Neural-network predictions (not first-principles results):

ML-r2SCAN+rVV10 run on In₆Ag₁₈Sn₃Bi₅WSe₃₀ (P3, trigonal), neutral Se vacancy defect (Vac_Se), Se-rich finished: formation energy = 1.6 eV
ML-evGW0 run on NaGaGe₂Se₆ (Cc, monoclinic) finished: predicted band gap = 3.2 eV
ML-r2SCAN+rVV10 run on non-crystalline Hf-Y-Si-O (cation ratio Hf:Y:Si = 48:38:14) (remark: a learned potential made the glass) finished: Young's modulus = 124 GPa
ML-r2SCAN with hybrid band edges run on a-Mg₀.₆Al₀.₄O₁.₂/GaAs heterojunction (remark: a learned potential made the glass; this method failed a lab check) finished: electron barrier = 1.8 eV
ML-r²SCAN run on amorphous SiO2/HfO2 with an oxide layer of 50% Ba and 50% W (remark: a learned potential made the glass; this method failed a lab check; the HfO2 is largely crystalline) finished: threshold shift = -0.82 V
ML-r2SCAN+rVV10 run on YCBr bilayer (remark: this method failed a lab check) finished: work of separation = 0.23 J/m²
ML-r2SCAN+rVV10 with HSE06 band edges run on PtSb(101̄0) [P6₃/mmc]/BAs(110) [F4̄3m] Schottky contact (remark: this method failed a lab check) finished: electron barrier = 1.5 eV
ML-r²SCAN run on non-crystalline Hf/P/Si-doped Al₂O₃ (12 cation % Hf, 8 cation % P and 4 cation % Si) (remark: a learned potential made the glass) finished: static dielectric constant = 9
ML-r2SCAN+U run on Li5Cr3F14 (P21/c) finished: formation energy = -3.1 eV per atom
ML-RPBE run on La₈AuAs₃Te₄(011̄2) slab (R3̄m, rhombohedral) finished: adsorption energy of H by RPBE = -0.3 eV
ML-r²SCAN run on Tl₂SnZr₃O₉(101̄0) slab (P6₃/m, hexagonal) finished: ionization energy = 5.8 eV
ML-HSE06 run on Li₆Zn₂Ta₅Sb₅O₃₀ (P1, triclinic) finished: predicted band gap = 4.5 eV